Surrogate-model predictions

* germanium (Ge), Ni interstitial defect complexed with a substitutional Si dopant: estimated HSE06 E_bind (Fermi level at the conduction band minimum, positive if bound) 0.1 eV
* ferroelectric orthorhombic hafnium oxide, Ti on the Hf site complexed with Be on the Hf site: estimated HSE06 E_bind (Be_Hf′′ + Ti_Hf′′ ⇌ (Be_Hf–Ti_Hf)′′′′, positive if bound) -0.36 eV
* alpha-quartz germanium dioxide, Zn on the Ge site complexed with Sn on the Ge site: ML-estimated HSE06 E_bind (Sn_Ge^× + Zn_Ge′ ⇌ (Sn_Ge–Zn_Ge)′, positive if bound) 0.26 eV
* silicon (Si), Cr interstitial defect complexed with a substitutional Pd dopant: surrogate HSE06 E_bind (neutral defects, positive if bound) 1.64 eV
* aluminum nitride (AlN), Mn interstitial defect complexed with C on the N site: ML-predicted HSE06 E_bind (neutral defects, positive if bound) 3.09 eV
* c-indium oxide, H interstitial defect complexed with Li on the In site: estimated HSE06 E_bind (Li_In^• + H_i^• ⇌ (Li_In–H_i)^••, positive if bound) 0.47 eV
* monoclinic ZrO2 (space group P21/c), interstitial C next to interstitial F: estimated HSE06 E_bind (C_i^• + F_i′ ⇌ (C_i–F_i)^×, positive if bound) 0.75 eV
* zinc oxide (ZnO), Si on the O site complexed with Mg on the Zn site: ML-HSE06 E_bind (Mg_Zn^× + Si_O^•••• ⇌ (Mg_Zn–Si_O)^••••, positive if bound) 0.19 eV
* 3C-silicon carbide (space group F-43m), O on the C site complexed with Ge on the Si site: estimated HSE06 E_bind (Fermi level in the middle of the gap, positive if bound) 0.1 eV
* zinc-blende GaP (space group F-43m), As on Ga's site next to Se on P's site: ML-estimated HSE06 E_bind (As_Ga^•• + Se_P^• ⇌ (As_Ga–Se_P)^•••, positive if bound) -1.2 eV
* gallium arsenide (GaAs), Co interstitial defect complexed with a C interstitial defect: estimated HSE06 E_bind (C_i^× + Co_i^• ⇌ (C_i–Co_i)^•, positive if bound) 0.57 eV
* 2H-WS2 (space group P63/mmc), Ga on W's site next to Si on W's site: estimated HSE06 E_bind (Ga_W^× + Si_W^× ⇌ (Ga_W–Si_W)^×, positive if bound) 0.36 eV
* 2H-tungsten diselenide, La on the W site complexed with La on the W site: ML-estimated HSE06 E_bind (neutral defects, positive if bound) 1.16 eV
* gallium antimonide (GaSb), O on the Sb site complexed with Be on the Ga site: ML-estimated HSE06 E_bind (Be_Ga′ + O_Sb^• ⇌ (Be_Ga–O_Sb)^×, positive if bound) 0.46 eV
* zinc-blende InP (space group F-43m), O on P's site next to interstitial Cr: ML-estimated HSE06 E_bind (O_P^• + Cr_i^× ⇌ (O_P–Cr_i)^•, positive if bound) 0.6 eV
* HfZrO4 (space group Pc), Sb on Hf's site next to Y on Zr's site, an ordered alloy: ML-predicted HSE06 E_bind (Sb_Hf^• + Y_Zr′ ⇌ (Sb_Hf–Y_Zr)^×, positive if bound) 0.25 eV
* low quartz (silica), Na interstitial defect complexed with a Li interstitial defect: surrogate HSE06 E_bind (neutral defects, positive if bound) 3.48 eV
* β-silicon nitride, Ti on the Si site complexed with Ba on the Si site: surrogate HSE06 E_bind (Fermi level at the conduction band minimum, positive if bound) -1.07 eV
* hexagonal boron nitride, Cl on the N site complexed with As on the N site: estimated HSE06 E_bind (Fermi level at the conduction band minimum, positive if bound) 0.64 eV
* alpha-tin monoxide (space group P4/nmm), Li interstitial defect complexed with a K interstitial defect: ML-HSE06 E_bind (Fermi level at the valence band maximum, positive if bound) -0.08 eV
* beta-Ga2O3 (space group C2/m), Mo on Ga's site next to Zr on Ga's site: ML-estimated HSE06 E_bind (Mo_Ga^× + Zr_Ga^• ⇌ (Mo_Ga–Zr_Ga)^•, positive if bound) 0.08 eV
* CuAu-I ordered InGaAs2 (space group P-4m2), Y on the In site complexed with Ta on the Ga site, alloy in an ordered configuration: ML-predicted HSE06 E_bind (Ta_Ga^× + Y_In^× ⇌ (Ta_Ga–Y_In)^×, positive if bound) 0.05 eV
* cassiterite (tin dioxide), Mg on the Sn site complexed with In on the Sn site: ML-predicted HSE06 E_bind (In_Sn′ + Mg_Sn′′ ⇌ (In_Sn–Mg_Sn)′′′, positive if bound) -0.79 eV
* anatase titanium dioxide (space group I41/amd), W on the Ti site complexed with Sr on the Ti site: ML-estimated HSE06 E_bind (neutral defects, positive if bound) 4.52 eV